Surrogate-model predictions for possibly hypothetical materials.

When Y4Mg3Nb8Ni6Ag3 (space group Pmmm, no. 47) is calculated with ML-r2SCAN, the ρλ product along the best axis is 13.2 ×10⁻¹⁶ Ω m². When Ti3Au4Ga (space group R-3m) is calculated with ML-r2SCAN, the hyperbolic window width is 0.000 eV. When Sn9Mg2Al (space group P4/mmm, no. 123) is calculated with ML-r2SCAN, the resistivity × MFP, worst axis is 11.5 ×10⁻¹⁶ Ω m². When Ba2AlAg3Sn4 (space group P-4m2) is calculated with ML-r2SCAN, the average interband ε₂ between 800 and 2500 nm is 20.0.